{"formula": "RbLiO2", "sg": "Pnma", "case": "(011) surface", "xc": "ML-r2SCAN", "ionization energy [eV]": 2.59}
{"formula": "Al4Sn3Pd15C2O3", "sg": "P1, triclinic", "xc": "ML-r2SCAN", "elastic shear modulus [GPa]": 41.9}
{"formula": "Sr2Au5Sn2", "sg": "P4/mmm", "xc": "ML-r2SCAN", "predicted VBM–CBM gap [eV]": 0.00}
{"formula": "Os (0001)–monolayer α-In2Se3 (tetrahedral In down) interface", "xc": "ML-r²SCAN+rVV10 with HSE06 band edges", "remark": "this method failed a lab check", "n-type Schottky barrier [eV]": 0.13}
{"formula": "Al0.3125In0.6875P/Al0.625Ga0.375As0.875Sb0.125 heterojunction grown on GaAs(110)", "xc": "ML-HSE06 + spin-orbit coupling", "remark": "this method failed a lab check", "VBO (first layer − the second layer) [eV]": -0.46}
{"formula": "amorphous Al47La19B18Si16 oxide", "xc": "ML-r²SCAN+rVV10", "remark": "a learned potential made the glass", "Young modulus [GPa]": 88}
{"formula": "C7H18N2", "sg": "Cmc21", "case": "(110) surface", "xc": "ML-r²SCAN+rVV10", "ionization energy [eV]": 4.88}
{"formula": "Sr4LiSe3", "sg": "Cc, monoclinic", "xc": "ML-HSE06", "predicted VBM–CBM gap [eV]": 0.21}